| formula | space group | method | Debye temperature [K] |
|---|---|---|---|
| Y2FePdSi2 | P-4m2 | ML-r2SCAN | 382 |